Estimates for ideal, clean interfaces

Formula & Method & Work of separation [J/m²] \\
\hline
orthorhombic CoGe$_{2}$(201)/hexagonal VB$_{2}$(10$\bar{1}$1) & surrogate r2SCAN+rVV10 & 2.8 \\